Machine-learning estimates, not calculations

| Crystal | Functional | Remark | Result |
|---|---|---|---|
| hexagonal LaSeF (10-14) deposited on cubic BaSnO3 (100) | ML-predicted r²SCAN+rVV10 | - | work of separation (WoS) 1.3 J/m^2 |
| hexagonal Sc5Ge3 (10-10) deposited on orthorhombic ScGe2 (010) | ML-predicted r²SCAN+rVV10 | - | work of separation (WoS) 3 J/m^2 |
| TaN-terminated TaN (0001) (ε-TaN type)–Pt (001) interface | ML-predicted r²SCAN+rVV10 | this method has passed no lab check, and failed one on pairs that react | interfacial cleavage energy 2.7 J/m^2 |
| body-centered cubic W (100) deposited on monoclinic Pt3Si (10-1) | ML-predicted r²SCAN+rVV10 | - | work of separation (WoS) 5.2 J/m^2 |